Approximate values from a learned model for materials that may not exist (not simulated directly).

Calculations on Co₈Al₂P (space group I4/mmm, tetragonal) with ML-r²SCAN yield a shear modulus G of 86 GPa.
Calculations on Si₀.₃₇₅Ge₀.₅₆₂₅Sn₀.₀₆₂₅/AlAs, strained to Si₀.₇₅Ge₀.₂₅ (001) with ML-HSE06 + SOC (remark: this method failed a lab check) yield a valence-band edge of Si₀.₃₇₅Ge₀.₅₆₂₅Sn₀.₀₆₂₅ above that of AlAs of 0.97 eV.
Calculations on the face-centered cubic Al(100)/monoclinic LaNbO₄(110) interface with ML-r2SCAN+rVV10 (remark: this method failed a lab check) yield a work of separation per unit area of 0.69 J m⁻².
With ML-r2SCAN with HSE06 band edges, we obtain for MgGa2 on AlGaN2(0001) (remark: this method failed a lab check) a Schottky barrier Φn of 1.86 eV.
Calculations on amorphous Ge22Si18Te60 with ML-r2SCAN with HSE06's shift (remark: a learned potential made the glass; this method failed a lab check) yield an estimated Tauc gap of 0.75 eV.
With ML-r2SCAN+U and HSE06, we obtain for Mn(HSeO₄)₂ (space group P2₁/c, monoclinic) an ion-clamped dielectric constant of 2.68.
With ML-r²SCAN, we obtain for crystalline W₃Ag/a-ZrO₂ (remark: a learned potential made the glass; this method failed a lab check) a WF_eff of 3.95 eV.
With ML-r2SCANh, we obtain for Mg18BeSe3S16 (space group I-43m) (remark: without LO-TO splitting) an ω_max(Γ) of 418 cm⁻¹.
Calculations on amorphous tin-antimony-tellurium-selenium-sulfur (7 at.% Sn, 20 at.% Sb, 49 at.% Te, 11 at.% Se and 13 at.% S) with an ML model of a learned potential yield a specific mass of 5.50 g/cc.
Calculations on amorphous Hf₂₁.₆Ti₇.₅Nb₃.₆O₆₇.₃ with ML-r2SCAN with HSE06's shift (remark: a learned potential made the glass; this method failed a lab check) yield an estimated Tauc gap of 4.25 eV.
Calculations on KRbLiAsS₄ (space group C222, orthorhombic) with ML-r2SCAN+rVV10 yield an estimated energy band gap of 2.23 eV.
With ML-r2SCAN+rVV10, we obtain for a bilayer of GaSiTe (remark: this method failed a lab check) a separation energy per unit area of 0.255 J m⁻².
Calculations on interstitial Ge in AsS2 (space group P21) (in the growth that favours it most) with ML-r2SCAN+rVV10 with HSE06 band edges (remark: further charges may be stable) yield an E_form (EF at midgap) of 1.84 eV.
With ML-r2SCAN+rVV10, we obtain for RbYHgTe₃Se (space group C222₁, orthorhombic) an effective mass of electrons of 0.35 m_0.
With ML-HSE, we obtain for Sr₂NpHfS₆ (space group P2₁/c, monoclinic) an ion-clamped dielectric constant of 6.13.
Calculations on ScCr₂Te₄ (space group R3̄m, rhombohedral) with ML-rev-vdW-DF2 yield an E_f of -0.37 eV atom⁻¹.